Output of a DFT surrogate (not simulated directly)

LaPt₂/GaN(0001) stack by ML-r2SCAN with HSE06 band edges (remark: this method failed a lab check) -> electron barrier 1.1 eV
CsRbSn2P2 (space group P3m1), Cr on Cs's site by ML-r2SCAN with HSE06 band edges (remark: further charges may be stable) -> transition level above valence band (0/-1) 0.8 eV
Pt₃Pb/CdS(0001) stack by ML-r2SCAN with HSE06 band edges (remark: this method failed a lab check) -> electron barrier 0.4 eV
amorphous Mo69Ca31 oxide by ML-r²SCAN (remark: a learned potential made the glass) -> static dielectric constant 12
Ga₂₄Sb₁₇Te₅₉ glass by ML-r2SCAN+D3 (remark: a learned potential made the glass) -> estimated gap without tail states 1.2 eV
SnCdTe₂ (01-12) surface (space group R-3m) by ML-r2SCAN+rVV10 -> surface energy 0.4 J/m²
SrCuSF (space group C2), F vacancy by ML-r2SCAN with HSE06 band edges (remark: further charges may be stable) -> transition level above valence band (+1/0) 1.9 eV
Cu₂Al₂TeS₃ (space group C2) by ML-r²SCAN -> electronic permittivity by r2SCAN 6.7